Surrogate-model predictions

According to estimated r2SCAN+rVV10, Zn(0001) on YTaO4(010) (M′-fergusonite structure) (remark: this method failed a lab check: a work of adhesion's change between two substrates) has a work of separation of 0.5 J/m2.

According to estimated r2SCAN+rVV10, P-421m BaS3(001) on P21 HfZrO4(001) [ferroelectric hafnia (100)] has a work of separation of 0.8 J/m2.

According to estimated r2SCAN+rVV10, a cubic YMg(111)/trigonal CaMg2Bi2(10-11) junction (remark: this method failed a lab check: work of separation) has a work of separation of 1.3 J/m2.

At the estimated r2SCAN+rVV10 level, a cubic RuAl(100)/tetragonal BaS3(100) junction (remark: this method failed a lab check: work of separation) shows a work of separation of 3.5 J/m2.

At the estimated r2SCAN+rVV10 level, P4/mmm MnPt(001) on C2/m As2Te3(100) (remark: this method failed a lab check: work of separation) shows a work of separation of 2.4 J/m2.

According to estimated r2SCAN+rVV10, a tetragonal Ba2HfS4(001)/orthorhombic Sr2SnS4(010) junction has a work of separation of 0.5 J/m2.

According to estimated r2SCAN+rVV10, P21212 Pd7Se4(010) on P-31m CaSb2O6(10-11) (remark: this method failed a lab check: work of separation) has a work of separation of 1 J/m2.

According to estimated r2SCAN+rVV10, Fm-3m ThGe(100) on Fm-3m Ca(100) has a work of separation of 1.3 J/m2.

According to estimated r2SCAN+rVV10, a tetragonal MoO2(101)/tetragonal W5Si3(101) junction has a work of separation of 3.3 J/m2.

At the estimated r2SCAN+rVV10 level, a rhombohedral Sr3P2O8(01-12)/monoclinic LaTaO4(001) junction shows a work of separation of 1.9 J/m2.

At the estimated r2SCAN+rVV10 level, a cubic PdSb2(100)/hexagonal VP(10-10) junction shows a work of separation of 1.2 J/m2.

According to estimated r2SCAN+rVV10, the Zr(0001)/scheelite-structured HfGeO4(112) interface (remark: this method failed a lab check: a work of adhesion's change between two substrates) has a work of separation of 3.5 J/m2.

At the estimated r2SCAN+rVV10 level, a trigonal Ti2O(0001)/monoclinic Hf2Te(001) junction shows a work of separation of 2.5 J/m2.

According to estimated r2SCAN+rVV10, an orthorhombic Ir2Si(001)/hexagonal YB2(11-20) junction has a work of separation of 4.1 J/m2.

At the estimated r2SCAN+rVV10 level, a cubic BeSe(110)/rhombohedral Sb2TeSe2(0001) junction shows a work of separation of 0.2 J/m2.

At the estimated r2SCAN+rVV10 level, an orthorhombic Ca3GeO(011)/orthorhombic SrGa2Te4(110) junction shows a work of separation of 1.7 J/m2.